Surrogate-model predictions for materials that may not exist (not simulated directly):

According to ML-r2SCAN+rVV10 with HSE06 band edges, Zr on Al's site in Cu2Al2Te3Se in C2 (remark: further charges may be stable) has an ε(+/0) − Ev of 0.86 eV.
According to ML-r2SCAN+rVV10, amorphous Ti31Ag39Te30 (remark: a learned potential made the glass) has an E-modulus of 52.4 GPa.
According to ML-DFT (r2SCAN), Tc3CuO (technetium copper oxide) in Cmcm has an electron-phonon resistivity at 300 K of 48 uOhm cm.
At the ML-hybrid DFT (HSE06) level, the (010) surface of CdBe2Te3 in Cc (from the bulk band edges) shows an ionization potential (IP) of 5.57 eV.
At the ML-r2SCAN+rVV10 with HSE06 band edges level, Pa-3 PdAs2(100) on F-43m InAs(110), fit 3 (remark: this method failed a lab check) shows an n-type Schottky barrier height of -0.24 eV.
At the ML-HSE06 + spin-orbit coupling level, the AlxGa1−xAs (x = 0.4375)/InP heterojunction, pseudomorphic on InP(110) (remark: this method failed a lab check) shows an Ec(InP) - Ec(Al0.4375Ga0.5625As) of -0.15 eV.
According to ML-r2SCAN+rVV10 with HSE06 band edges, the Pb(100)/monolayer MoSSe (S side down) contact (remark: this method failed a lab check) has an n-type Schottky barrier height of 0.27 eV.
At the ML-DFT (r2SCAN) level, the (112) surface of TbCoGe (terbium cobalt germanide) in Pnma shows an electron work function of 3.69 eV.
At the ML-r2SCAN+rVV10 level, a-Si0.56Ti0.44Ox (remark: a learned potential made the glass) shows a formation energy E_f of -3.08 eV/atom.
According to ML-r2SCAN+rVV10, a-Si0.5Hf0.43Zr0.07Ox (remark: a learned potential made the glass) has a formation energy E_f of -3.30 eV/atom.
At the ML-DFT (r2SCAN) level, Tb3Au3GeSb3 in R3c shows a Drude plasma frequency of 2.34 eV.
At the ML-r2SCAN+rVV10 level, an Os(0001) (P63/mmc)/HfTe2(0001) (P-3m1) stack (remark: this method failed a lab check) shows an ideal work of separation of 1.23 J m-2.